ML-r2SCAN meta-GGA gives scheelite lanthanum niobate a hole mass parallel to the c-axis of 6.2 m₀.
ML-r2SCAN+rVV10 predicts that the (010) surface of Cs2AlSb2 (space group Cmcm) has a predicted surface band gap of 0.94 eV.
ML-r2SCAN meta-GGA predicts that AlCoNiAs2 (space group P-3m1) has an elastic tensor component C13 of 70 GPa.
ML-r2SCAN, against HSE06's band edges predicts that the point defect H_O in AgAsO3 (space group Cm) has a min(ET − EV, EC − ET) for the deepest defect level of 0.52 eV.
ML-r2SCAN meta-GGA predicts that VW2Se4S2 (space group R3m) has a vl of 3.52 km s⁻¹.
ML-r2SCAN+U and HSE06 gives Dy(BrCN2)3 (space group R3m) a maximum effective transverse piezoelectric coefficient e31,f of 0.096 C/m².
ML-r2SCAN+rVV10 and r2SCAN gives MgHg2Se3 (space group Imm2) a maximum d33 over all directions of 9.2 pC/N.
ML-HSE06 hybrid DFT gives Y4Ge14Te7O40 (space group C2/c) a mean atomic volume of 14.7 A^3/atom.
ML-r2SCAN meta-GGA predicts that Ta9SbO25 (space group I-4) has a maximum d33 over all directions of 1.3 pC/N.
ML-r2SCAN meta-GGA gives SrRh2S4 (space group Pnma) a TD of 381 K.
ML-r2SCAN meta-GGA gives Ba3Ca5Mg2NiPd (space group P4/mmm) a Js of 0.018 T.
ML-HSE06 hybrid DFT gives Nd3CuPbS7 (space group P63) an electronic polarisability of 45.9 Å³ per formula unit.